ordered K₁.₇₅NaLi₀.₂₅LuF₆ (P1̄, No. 2) was studied in ML-HSE06, where its high-frequency dielectric constant equals 1.93.
the rhombohedral RbTmS₂(0001)/columbite MgNb₂O₆(100) heterointerface was studied in ML-r2SCAN+rVV10 with HSE06 band edges (remark: 4f levels left out), where its valence-band offset (RbTmS₂ minus MgNb₂O₆) equals 2.49 eV.
Within ML-r2SCAN+rVV10, BaAgSb₂Ir (Cmcm, No. 63) is found to have a formation energy from the elements of -0.53 eV atom⁻¹.
Within ML-r2SCAN+rVV10 with HSE06 band edges, single-layer BiOCl on an IrO₂(110) electrode (remark: this method failed a lab check) is found to have a barrier height ΦBn of 0.33 eV.
the LaGa₀.₇₅Sc₀.₂₅O₃–SrSnO₃ heterointerface grown on Y₀.₅Bi₀.₅Al₀.₂₅Sc₀.₇₅O₃(001) was studied in an ML model of a dielectric-dependent hybrid + spin-orbit coupling (remark: this method failed a lab check), where its conduction-band offset (SrSnO₃ minus LaGa₀.₇₅Sc₀.₂₅O₃) equals -2.54 eV.
amorphous Fe71B24C5 was studied in ML-r²SCAN (remark: a learned potential made the glass; the modulus is about 15% above a fully relaxed glass's), where its Young modulus equals 196 GPa.
Within ML-r²SCAN, crystalline WZr on amorphous Al2O3 with 7 O/nm² between them (remark: a learned potential made the glass) is found to have a work of adhesion Wad for rigid separation of 2.47 J m⁻².
glassy Al₂O₃–Ga₂O₃–HfO₂ (36.3 mol% Al₂O₃, 25 mol% Ga₂O₃, 38.7 mol% HfO₂) was studied in ML-r²SCAN (remark: a learned potential made the glass), where its static dielectric constant ε0 equals 11.9.
Within ML-r2SCAN+rVV10 with HSE06 band edges, a cubic ScS(100)/rhombohedral InSe(0001) stack (remark: this method failed a lab check) is found to have a barrier height ΦBn of -0.17 eV.
melt-quenched amorphous Fe₅₃Ta₄₀Sr₇ was studied in ML-r²SCAN (remark: a learned potential made the glass), where its formation energy equals 0.24 eV atom⁻¹.
Sr₂TaN₃ (C2/c, No. 15) was studied in ML-r²SCAN, where its average linear thermal expansivity at T = 300 K equals 9.9 ppm/K.
Within ML-HSE06 + spin-orbit coupling, the Ge–Si₀.₉₃₇₅Ge₀.₀₆₂₅ heterointerface grown on ZnSe(110) (remark: this method failed a lab check) is found to have a valence-band offset (Ge minus Si₀.₉₃₇₅Ge₀.₀₆₂₅) of 0.58 eV.
Within ML-r2SCAN+rVV10 with HSE06 band edges, Immm Rb2PtS2(001) on R-3m NiCl2(0001) is found to have a valence-band offset (Rb₂PtS₂ minus NiCl₂) of 2.48 eV.
Within ML-r²SCAN, YSbS₃ (P2₁/c, No. 14) is found to have a static dielectric constant κ of 17.5.
Within ML-r²SCAN, Zn₂HfO₄ (R3̄, No. 148) is found to have a B0 of 126 GPa.
Within ML-r2SCAN with HSE06 band edges, Ga-site Co in ordered Ga₀.₅Al₀.₅As (P4̄m2, No. 115) (remark: further charges may be stable) is found to have a trap level Et − Ev (0/-1) of 0.32 eV.